Machine-learning estimates, not calculations

crystal	method	remark	work of separation W_sep [J/m^2]
Mg3P2O8(011) grown on trigonal GeO2(10-10)	ML-r²SCAN+rVV10	-	1.59
InP(110) grown on KNbO3(010)	ML-r²SCAN+rVV10	-	0.93
AlP(100) grown on SrTiO3(100)	ML-r²SCAN+rVV10	-	1.87
BaZnO2(01-12) grown on CdSiAs2(101)	ML-r²SCAN+rVV10	-	0.71
W2C(101) grown on GdVO4(100)	ML-r²SCAN+rVV10	this method failed a lab check: work of separation	2.07
CuGaSe2(110) grown on Bi2Al4O9(100)	ML-r²SCAN+rVV10	-	0.5
bcc W(110) grown on PtIn2(110)	ML-r²SCAN+rVV10	-	3.7
rhombohedral LaAlO3(11-20) grown on Ca2Ga2O5(010)	ML-r²SCAN+rVV10	-	2.91
TbHg(100) grown on LaSeF(10-10)	ML-r²SCAN+rVV10	this method failed a lab check: work of separation	1.59
Pt2B(0001) grown on cubic LaAlO3(110)	ML-r²SCAN+rVV10	this method failed a lab check: work of separation	1.42
Cr3C(011) grown on YRh2(100)	ML-r²SCAN+rVV10	-	4.07
YNi2(100) grown on Ni3S2(10-11)	ML-r²SCAN+rVV10	-	2.53